Neural-network predictions for materials that may not exist:

ML-r2SCAN with HSE06 band edges predicts that a Cl substitutional on O in yttrium phosphate (YPO4) in I4_1/amd, #141 (remark: further charges may be stable) has a (0/+1) level relative to the valence band maximum of 4.76 eV.
ML-r2SCAN gives β-Ga2O3 (100) covered by Ni2In3 a γ_int of 1.22 J/m^2.
ML-r2SCAN+U predicts that Gd4NbFe4CoO16 in I-4m2, #119 has a predicted energy band gap of 1.69 eV.
ML-r2SCAN+rVV10 gives Sr3SnCl8 in R-3m, #166 a hole eff. mass of 2.28 m0.
ML-r2SCAN predicts that TlSb4F13 in I-4, #82 has a bulk modulus of 19.5 GPa.
ML-r2SCAN on a learned potential's paths predicts that Co migration by the vacancy mechanism in Nb2CrCo3 in R-3m (path: the easiest) has an E_m of 1.39 eV.
ML-r2SCAN gives a Ca16MnSn15O48(011) slab in Immm, #71 an ionization potential of 5.15 eV.
ML-r2SCAN+rVV10 with HSE06 band edges predicts that InSe monolayer contacted by Ta2Se (remark: this method failed a lab check) has a Schottky barrier height for electrons of 0.06 eV.
ML-r2SCAN gives Ni0.71Cr0.05Si0.24 metallic glass (remark: a learned potential made the glass) a density (d) of 7.73 g/cm^3.
ML-r2SCAN gives a neutral Sc-site vacancy in Sc2PtIn8 in P4/mmm, #123 (Sc-rich) a formation energy E_f of 1.28 eV.
ML-r2SCAN predicts that a MgZr12AlBi3Pd20(001) slab in Cm, #8 has a surface energy σ of 0.88 J/m^2.
ML-r2SCAN predicts that ScFe10Pd2Pt6 in R-3m, #166 has an electron-phonon resistivity at 300 K of 18.0 μΩ-cm.
ML-r2SCAN gives Mn7Ga12Co2Si2 in P-1 a ΔH_f of -0.16 eV/atom.
ML-r2SCAN gives a BaZn(102) slab in P2_12_12_1, #19 a surface energy σ of 0.45 J/m^2.
ML-PBEsol predicts that a Hf5MnSb3(0001) slab in P6_3/mcm, #193 has an E_vac − E_F of 3.52 eV.
ML-r2SCAN predicts that Cs3Ag3W2O6F6 in Cm, #8 has an electronic part of the relative permittivity at the r²SCAN level of 3.23.
ML-r2SCAN gives Zr3As6Rh4Au2 in P-3m1, #164 an electron-phonon resistivity at 300 K of 73 μΩ-cm.
ML-r2SCAN+rVV10 gives a (112)-oriented surface of lithium borocarbide (LiBC) in Immm, #71 an E_vac − E_F of 3.29 eV.
ML-r2SCAN gives Pr2InSb4 in Pnma, #62 (remark: 4f levels left out) a predicted energy band gap of 0.00 eV.
ML-r2SCAN gives Mg3PN in Pm-3m, #221 an electronic part of the relative permittivity at the r²SCAN level of 7.91.
ML-r2SCAN gives C30H14CuF8O4 in P-1, #2 a ΔH_f of -0.36 eV/atom.
ML-r2SCAN with HSE06 band edges gives Si (110) covered by Ti5Ge3 (remark: this method failed a lab check) a Schottky barrier height for electrons of 0.35 eV.
ML-r2SCAN+rVV10 predicts that Ba4Sb2Se in I-42d, #122 has a G-modulus of 18.7 GPa.
ML-r2SCAN+rVV10 gives tetragonal WSi2 (101) covered by orthorhombic Ru2Si (001) (remark: this method failed a lab check) a work per unit area to separate the interface into two free surfaces of 3.95 J/m^2.